## Zr2Co3 (space group Fdd2)
ML-r2SCAN results
estimated band gap: 0.0 eV

## CaMg8As3Pd2Pt30 (space group P4/mmm), neutral As vacancy, As-rich
ML-r2SCAN results
ΔE_f: 2.1 eV

## Zr0.95Si0.05O2 glass
ML-r2SCAN+rVV10 results
remark: a learned potential made the glass
mass per unit volume: 5.4 g/cc

## (310)-oriented SrRu4As12 surface (space group Im-3)
ML-r2SCAN results
γ_surf: 1.2 J/m^2

## (001)-oriented TlLiS2 surface (space group I-4m2)
ML-r2SCAN results
γ_surf: 0.3 J/m^2

## La2P4Pd3Pt3Rh3 (space group P-6m2)
ML-r2SCAN results
estimated band gap: 0.0 eV

## SnH4C4O4 (space group C2/c)
ML-r2SCAN results
total (electronic + ionic) dielectric constant: 7

## LiSr2ReN4 (space group P2_1/m)
ML-r2SCAN results
estimated band gap: 2.2 eV

## La3Y3Te12As2 (space group P312)
ML-r2SCAN+rVV10 results
remark: without LO-TO splitting
highest phonon wavenumber at q = 0 (without LO–TO splitting): 191 1/cm

## In0.5Ga0.5P/In0.125Ga0.875As on GaAs(110)
ML-HSE06 + spin-orbit coupling results
remark: this method failed a lab check
CBO (In0.125Ga0.875As relative to In0.5Ga0.5P): -0.3 eV

## film of largely disordered Tl3Zr on amorphous HfSiO4
ML-r2SCAN results
remark: a learned potential made the glass; this method failed a lab check
effective work function (EWF): 4.0 eV

## Ti6Ru5Rh (space group Immm)
ML-r2SCAN results
ω_p: 4.1 eV

## Co2MoAl (space group P4/mmm), Al_Mo–Mo_Al double antisite, charge: 0
ML-r2SCAN results
total energy change on exchanging the positions of two nearby atoms: 0.7 eV

## (0001)-oriented Cs3AsO3 surface (space group R-3c)
ML-PBEsol results
γ_surf: 0.1 J/m^2

## Fr2NaYbCl6 (space group Fm-3m)
ML-r2SCAN+rVV10 results
average electron effective mass: 21 m0

## AlSb–Mg0.3125Cd0.0625Zn0.625O heterointerface grown on AlN(0001)
ML-HSE06 + spin-orbit coupling results
remark: this method failed a lab check
VBO (AlSb relative to Mg0.3125Cd0.0625Zn0.625O): 1.9 eV